Estimated by a model fitted to DFT

monoclinic HfO2 (P21/c), Ta on Hf's site next to interstitial Mn by estimated HSE06 hybrid DFT → pair binding energy (n-type limit, EF = Ec, positive means attraction) 0.3 eV